Machine-learning estimates, not calculations

| Compound | Space group | System | Functional | Result |
|---|---|---|---|---|
| alpha-Al₂O₃ | R3̄c, rhombohedral | complex formed by a beryllium dopant on an aluminum site and a tin dopant on an aluminum site | ML-HSE06 | Eb (positive if bound) for n-type limit, EF = Ec -0.11 eV |
| c-Si | - | complex formed by substitutional palladium and an interstitial chlorine atom | ML-predicted HSE06 | Eb (positive if bound) for (Pd_Si-Clᵢ)[1+] formed from Pd_Si[0] + Clᵢ[1+] 0.98 eV |
| alpha-SnO | - | complex formed by a hafnium dopant on a tin site and an interstitial lithium atom | estimated HSE06 | Eb (positive if bound) for (Hf_Sn-Liᵢ)[1+] formed from Hf_Sn[0] + Liᵢ[1+] 0.06 eV |
| wurtzite GaN | P63mc | Si on Ga's site next to interstitial K | surrogate HSE06 | Eb (positive if bound) for (Si_Ga-Kᵢ)[2+] formed from Si_Ga[1+] + Kᵢ[1+] -0.46 eV |
| anatase TiO2 | I41/amd | F on O's site next to Li on Ti's site | ML-predicted HSE06 | Eb (positive if bound) for (F_O-Li_Ti)[1+] formed from F_O[1+] + Li_Ti[0] 0.5 eV |
| β-Ga2O3 | C2/m | F on O's site next to interstitial C | surrogate HSE06 | Eb (positive if bound) for Fermi level at the host's own trapped hole's level -0.73 eV |
| zinc-blende GaAs | F4̄3m, cubic | complex formed by a boron dopant on a gallium site and a hafnium dopant on a gallium site | ML-HSE06 | Eb (positive if bound) for (B_Ga-Hf_Ga)[1+] formed from B_Ga[0] + Hf_Ga[1+] 0.03 eV |
| monoclinic HfO2 | P21/c | Fe on Hf's site next to interstitial Fe | ML-HSE06 | Eb (positive if bound) for (Fe_Hf-Feᵢ)[2+] formed from Fe_Hf[1-] + Feᵢ[3+] 1.48 eV |
| wurtzite ZnO | P6₃mc, hexagonal | complex formed by a beryllium dopant on a zinc site and a copper dopant on a zinc site | ML-HSE06 | Eb (positive if bound) for (Be_Zn-Cu_Zn)[0] formed from Be_Zn[0] + Cu_Zn[0] 0.12 eV |
| alpha-quartz SiO₂ | - | complex formed by an arsenic dopant on a silicon site and an interstitial sodium atom | ML-predicted HSE06 | Eb (positive if bound) for (As_Si-Naᵢ)[2-] formed from As_Si[1-] + Naᵢ[1-] 0.82 eV |
| N2 O1 Si2 | Cmc2₁, orthorhombic | complex formed by a sodium dopant on a silicon site and a sulfur dopant on a nitrogen site | surrogate HSE06 | Eb (positive if bound) for p-type limit, EF = Ev 0.86 eV |
| cubic InP | F4̄3m, cubic | complex formed by a selenium dopant on a phosphorus site and a tantalum dopant on an indium site | surrogate HSE06 | Eb (positive if bound) for (Se_P-Ta_In)[1+] formed from Se_P[1+] + Ta_In[0] 0.3 eV |
| 3C-GaP | - | complex formed by an indium dopant on a gallium site and an oxygen dopant on a phosphorus site | ML-predicted HSE06 | Eb (positive if bound) for (In_Ga-O_P)[1-] formed from In_Ga[0] + O_P[1-] 0.63 eV |
| wurtzite AlN | P6₃mc, hexagonal | complex formed by an indium dopant on an aluminum site and an interstitial potassium atom | surrogate HSE06 | Eb (positive if bound) for (In_Al-Kᵢ)[1+] formed from In_Al[0] + Kᵢ[1+] 0.07 eV |
| c-In₂O₃ | - | complex formed by a beryllium dopant on an indium site and a calcium dopant on an indium site | estimated HSE06 | Eb (positive if bound) for (Be_In-Ca_In)[0] formed from Be_In[1+] + Ca_In[1-] 1.1 eV |
| 4H-SiC | P6₃mc, hexagonal | complex formed by an arsenic dopant on a carbon site and a titanium dopant on a carbon site | ML-HSE06 | Eb (positive if bound) for (As_C-Ti_C)[3+] formed from As_C[1+] + Ti_C[2+] -0.39 eV |
| zinc-blende ZnSe | F4̄3m, cubic | complex formed by a gallium dopant on a zinc site and an interstitial sodium atom | ML-estimated HSE06 | Eb (positive if bound) for n-type limit, EF = Ec 0.62 eV |
| diamond-cubic Ge | Fd-3m | Ga on Ge's site next to interstitial Fe | estimated HSE06 | Eb (positive if bound) for (Ga_Ge-Feᵢ)[0] formed from Ga_Ge[1-] + Feᵢ[1+] 0.47 eV |
| m-ZrO₂ | - | complex formed by a barium dopant on a zirconium site and a nitrogen dopant on an oxygen site | estimated HSE06 | Eb (positive if bound) for (Ba_Zr-N_O)[1-] formed from Ba_Zr[2-] + N_O[1+] 1.52 eV |
| 2H-MoS2 | P63/mmc | F on S's site next to Si on S's site | ML-predicted HSE06 | Eb (positive if bound) for (F_S-Si_S)[1+] formed from F_S[1+] + Si_S[0] 0.25 eV |